Neither calculated nor measured, every value below is a machine-learned model's estimate of what the named method would find. Some random noise has been added.

Within the ML-predicted r2SCAN approximation, the segregation energy (final minus initial energy as the dopant leaves the semiconductor interior for the best interface site) for Al at an interstitial site at the junction of Zr2Rh and Ge(111) (remark: an idealized interface) takes the value -2.7 eV.
Estimated best-site segregation energy (interface minus semiconductor interior) for the Ta_i defect placed at the Tl (hcp)-on-Si(001) interface (remark: an idealized interface) (ML-predicted r2SCAN): -1.2 eV.
Based on ML-predicted HSE06, the binding energy of the complex for neutral pair from neutral constituents (positive means attraction) for a defect pair of an interstitial manganese atom and an interstitial scandium atom (Mn$_\text{i}$–Sc$_\text{i}$) in diamond cubic silicon (Fd-3m, cubic) is estimated at 1.3 eV.
Our ML-predicted r2SCAN estimate of the solute segregation energy (energy with the dopant at its preferred interface site less that with it in the semiconductor) for the Pd interstitial sitting between the a-Zn0.7Zr0.3O1.3 film and the Si(001) surface (remark: an idealized interface; a learned potential made the glass) is -0.9 eV.
For the Zn-Cl pair (Zn$_{\mathrm{Si}}$–Cl$_{\mathrm{i}}$) in silicon-I, the E$_{bind}$ (neutral defects, isolated defects minus complex) expected from ML-predicted HSE06 is 1.43 eV.
The ML-predicted HSE06 number for the neutral-interstitial binding energy of the defect in elemental silicon made by adding the Ru interstitial to a vacancy whose nearest neighbours include one Sb is about 3.59 eV.
With the ML-predicted HSE06 functional, the interstitial trapping energy for the NV cluster in α-germanium after capturing the F_i defect (remark: all defects neutral) works out to about 1.8 eV.
The predicted binding energy E$_b$ (neutral defects, positive means attraction) for a nearest-neighbor Ni$_\text{i}$–Ag$_\text{i}$ pair in diamond-cubic germanium, using ML-predicted HSE06, is about 0.6 eV.
This section concerns Sn(100) on Ti-ended Ti5Si3(0001) with B at 0.25 monolayer coverage between them (remark: not checked against measurements), whose relaxed work of adhesion in ML-predicted r2SCAN is 2.0 J/m2.
In the ML-predicted r2SCAN description of Nb(110) on Pb-ended PbTiO3(100) with 1.1e15 atoms/cm² of B trapped beneath the film (remark: not checked against measurements), the impurity-modified work of separation is 1.12 J/m2.
If ML-predicted HSE06 is used for the boron-platinum pair ($\mathrm{B_{i}}$–$\mathrm{Pt_{i}}$) in zinc-blende SiGe (ordered alloy), the resulting complex binding energy (positive = bound) for neutral defects is about 1.7 eV.
Using ML-predicted HSE06, we find that the binding energy E_b (neutral defects, energy cost of separating the pair) for the Crᵢ-Taᵢ complex in diamond-cubic Ge is about 1.72 eV.
Going by ML-predicted HSE06, the binding energy of the complex (neutral defects, positive if bound) for interstitial H next to interstitial Zr in zinc-blende InP (F-43m) should be about 1.7 eV.
For the Ti/Si(001) heterointerface hosting the Be_Si substitutional defect (remark: an idealized interface), we find the ML-predicted r2SCAN segregation energy per dopant atom to be -2.54 eV.
